Ca3Au5Zn6 [Pmmn, No. 59]
functional: ML-r²SCAN
visible light transmission (VLT) through a 10 nm film: 31.9 %

Im-3m Nb(110) on Fdd2 PtF4(100)
functional: ML-r2SCAN+rVV10
shortest film–substrate distance: 2.01 Å

Mn2Sn [Pnma]
functional: ML-r²SCAN
reflectance at 550 nm: 51.6 %

Ti2MnP [P21/m, No. 11]
functional: ML-r²SCAN
second-order elastic constant C44: 107.5 GPa

Ga8GeO14 [Pmc21]
functional: ML-r²SCAN
crystal density: 5.22 g/cm3

Cs2OsO5 [Fmm2, No. 42]
functional: ML-HSE
crystal density: 4.96 g/cm3

CsMg4Ta3O12 [Im-3m, No. 229]
functional: ML-r²SCAN
density of states effective mass for electrons: 1.88 m₀

HVB2O6 [Cmc21, No. 36]
functional: ML-r²SCAN
cell volume per atom: 10.13 Å3/atom

Mn8Ru [I4mm, No. 107]
functional: ML-r²SCAN
−ε_1/ε_2 at 633 nm: 0.01

Ac2MoO6 [I41/acd, No. 142]
functional: ML-r2SCAN with spin–orbit coupling
spin-splitting coefficient α_CB: 0.0000 eV Å

Hf4Ga7FeCo6 [C2/m, No. 12]
functional: ML-r²SCAN
visible light transmission (VLT) through a 10 nm film: 23.1 %

YCuHfS4 [Imma, No. 74], at 300 K
functional: ML-r²SCAN
frequency ω at which the normalized cumulative κ_L reaches 50%: 35.4 cm⁻¹